# Values estimated by a neural network (not calculations)

With ML-r²SCAN, we obtain for IrRhGaGe (F-43m) a Fermi-surface rms average of vF of 5.89 ×10⁵ m/s.
Calculations on ZnInAlO2S2 (P1) with ML-r²SCAN+rVV10 and r²SCAN yield a hole effective mass including the polaron correction of 2.39 m0.
With ML-r²SCAN, we obtain for CaMg2Al2In12Cu4 (C222) a θD of 219 K.
With ML-r²SCAN+rVV10, we obtain for K5LiVNi3Br15 (P-1) an atomization energy per atom of 3.23 eV per atom.